Surrogate-model predictions

| crystal | space group | case | functional | remark | result |
|---|---|---|---|---|---|
| diamond cubic Si | Fd-3m | single Co interstitial directly beside a single Te atom replacing Si | surrogate HSE06 | shallow levels aren't counted | energy of the +2/+1 transition below the conduction band bottom 0.81 eV |
| Hf0.5Zr0.5O2 in hafnia's polar orthorhombic form, with Hf and Zr in alternate (001) planes | - | substitutional Sc on the Zr site and a single Al atom replacing Hf on neighbouring sites | ML-HSE06 | shallow levels aren't counted | CBM-referenced depth of ε(+1/0) 5.05 eV |
| monoclinic ZrO2 | - | first-neighbour pair formed by an empty Zr lattice site and the V_Zr defect | ML-predicted HSE06 | shallow levels aren't counted | transition level below conduction band (0/-1) 3.5 eV |
| β-Si3N4 | P63/m | Fe on the Si site beside C substituting for N | surrogate HSE06 | shallow levels aren't counted | energy of the -2/-3 transition below the conduction band bottom 1.07 eV |